Throughout this document, values are a machine-learned model's estimates of what the named functional would produce, not calculations or measurements. Some random noise has been added.

For an interface between V₃B₂ (relaxed from COD 1510850) and Si(111) containing Cr at an interstitial site (remark: an idealized interface), estimated DFT (r2SCAN) gives the interfacial segregation energy (energy at the preferred interface site, taking the semiconductor interior as zero) as -3.13 eV.
The estimated hybrid DFT (HSE06) value of the binding energy for neutral defects (positive means attraction) for Mn on Sc's site next to interstitial B in cubic Sc2O3 (Ia-3) is about 2.36 eV.
For C at an interstitial site adjacent to a substitutional Bi atom in silicon, the binding energy Eb (neutral defects, energy released on pairing) at the estimated hybrid DFT (HSE06) level of theory is about 0.80 eV.
At the estimated hybrid DFT (HSE06) level, the binding energy (positive if they attract) (between neutral defects) for a pair made of a substitutional Pd impurity and a substitutional Nb impurity (PdSi–NbSi) in Si-I is 2.1 eV.
Property: association energy (isolated defects minus complex) for neutral defects; system: the P–N complex (P_Ge–N_i) in α-germanium; estimated hybrid DFT (HSE06) value: 1.82 eV.
The value we adopt for the estimated r2SCAN+rVV10 relaxed work of separation (impurity left on the energetically preferred surface) of Pd(111) on tetragonal zirconia-structured HfO₂(101) with a sheet density of 1.3e15 S atoms per cm² between them (remark: this method failed a lab check: a work of adhesion's change between two substrates) is 0.5 J m⁻².
Turning to the complex formed when Nb at an interstitial site joins a vacant site bordered by one C in substitutional positions in diamond-cubic Ge (Fd-3m), the estimated hybrid DFT (HSE06) incremental binding energy (separate cluster and interstitial minus the combined complex, all neutral) amounts to 4.53 eV.
When interstitial Na attached to a vacant site bordered by one Se in substitutional positions in diamond-cubic germanium (Fd-3m, no. 227) is treated with estimated hybrid DFT (HSE06), the attachment energy (one extra neutral interstitial joining a neutral cluster, positive if bound) is about 1.7 eV.
Note on interstitial Sc at the junction of V and Si(110) (remark: an idealized interface): segregation energy per dopant atom with estimated DFT (r2SCAN) is -2.86 eV.
The table lists the estimated DFT (r2SCAN) segregation energy for the O interstitial at the Mo₃Si/SiGe(110) interface (remark: an idealized interface) as about -0.8 eV.
Estimated DFT (r2SCAN) predicts the bulk-to-interface segregation energy for one Ni atom in an interstitial position where Sb meets Si(100) (remark: an idealized interface) to be -0.3 eV.
In the case of the N_Si substitutional defect at the buried interface of Mo (bcc)-covered Si(100) (remark: an idealized interface), the segregation energy (dopant energy at the best interface site minus that inside the semiconductor) from estimated DFT (r2SCAN) is -2.6 eV.
We report the estimated hybrid DFT (HSE06) binding energy (positive if they attract) (between neutral defects) for the V_O-F_O complex in wurtzite beryllium oxide (No. 186) as about -0.8 eV.
The estimated hybrid DFT (HSE06) result for the binding energy (neutral pair from neutral constituents, positive means attraction) of the Ru_Ga-V_As complex in cubic GaAs is about 1.8 eV.
Q: What is the estimated hybrid DFT (HSE06) complex binding energy (neutral pair from neutral constituents, energy cost of separating the pair) for a chlorine–beryllium defect pair (Cl_O–Be_Al) in rhombohedral perovskite AlLaO3? A: about 5.1 eV.
For a system consisting of S on C's site next to Sn on C's site in C (Fd-3m), the estimated hybrid DFT (HSE06) E_b for neutral defects (energy released on pairing) is -0.50 eV.
